Estimates, from a fitted model

For each compound: ML-estimated band gap [eV]; ML-estimated melting point [K]; ML-estimated atomic volume Ω [Å³ per atom]; ML-estimated bulk modulus B [GPa]; ML-estimated formation energy [eV/atom]
In2Ge0.92Si0.08Te3 0.73 831 30.9 29.7 -0.31
Mg0.33Mn0.67SiN2 3.7 1903 10.80 185 -1.16
Se<sub>0.93</sub>Te<sub>0.07</sub> [P3<sub>1</sub>21] 1.6 530 27.3 16.0 0.01
Mn0.997P0.003O 3.8 2083 10.98 154 -2.00
Mg<sub>0.64</sub>Hg<sub>0.36</sub>Se [Pna2<sub>1</sub>] 2.1 1267 26.6 48.4 -0.99
Na<sub>2</sub>PdS<sub>2</sub> [Cmc2<sub>1</sub>] 1.5 1032 20.0 41.0 -0.97
MgK2SnS4 3.0 1157 26.0 22.5 -1.25
LiYSiS<sub>4</sub> 3.6 1324 20.9 47.0 -1.60